Machine-learning estimates, not calculations

* Zr(0001) on O-ended PtCoO2(01−11) (delafossite structure): ML-r2SCAN+rVV10 (remark: this method has passed no lab check, and failed one on pairs that react) work of separation 4.93 J m⁻²
* MoS2(0001) [P6_3/mmc]/VS4(11-1) [C2/c]: ML-r2SCAN+rVV10 work of separation 0.3 J m⁻²
* Pm-3n Mo3Si(110) on F-43m ErNiSb(110): ML-r2SCAN+rVV10 (remark: this method failed a lab check: work of separation) work of separation 3.08 J m⁻²
* P4/nmm TaMoN(001) on R-3c Ti2O3(11-20): ML-r2SCAN+rVV10 work of separation 1.96 J m⁻²
* MnAl(001) [P4/mmm]/BaO2(001) [I4/mmm]: ML-r2SCAN+rVV10 (remark: this method failed a lab check: work of separation) work of separation 3.95 J m⁻²
* Na(100) [Im-3m]/Cr3C(001) [Pnma]: ML-r2SCAN+rVV10 work of separation 1.33 J m⁻²
* Zr3AlN(001) [Cmcm]/LiO(10-12) [P6_3/mmc]: ML-r2SCAN+rVV10 (remark: this method failed a lab check: work of separation) work of separation 6.86 J m⁻²
* Cu6Sn5(100) [C2/c]/PdTe(10-10) [P6_3/mmc]: ML-r2SCAN+rVV10 work of separation 1.32 J m⁻²
* Im-3m Nb(100) on I-43d Y2C3(110): ML-r2SCAN+rVV10 work of separation 3.25 J m⁻²
* P63/mmc AgCoO2(0001) on P42/mnm TiO2(100): ML-r2SCAN+rVV10 work of separation 0.87 J m⁻²
* Ru(0001) on TiSi(001) (FeB structure): ML-r2SCAN+rVV10 (remark: this method has passed no lab check, and failed one on pairs that react) work of separation 4.63 J m⁻²
* Co2MnGa(110) [Fm-3m]/NdPt2(110) [Fd-3m]: ML-r2SCAN+rVV10 work of separation 3.41 J m⁻²
* ScTe(10-10) [P6_3/mmc]/CaAg(010) [Cmcm]: ML-r2SCAN+rVV10 work of separation 0.65 J m⁻²
* ZrW2(110) [Fd-3m]/SrHg(110) [Pm-3m]: ML-r2SCAN+rVV10 work of separation 2.49 J m⁻²
* Pnma ZrGe(010) on P-3m1 HfTe2(0001): ML-r2SCAN+rVV10 work of separation 0.95 J m⁻²
* Pm-3m ThTe(100) on F-43m GaAs(110): ML-r2SCAN+rVV10 (remark: this method failed a lab check: work of separation) work of separation 2.83 J m⁻²